At the ML-r²SCAN+rVV10 level, hexagonal Hf (10-11) on hexagonal Ho (10-11), coincidence cell 3 shows a work function of Hf minus that of Ho of 0.7 eV.

At the ML-r²SCAN+rVV10 level, cubic TbHg (100) on cubic AlAs (110), coincidence cell 2 shows an interface dipole (ID) of -1.2 eV.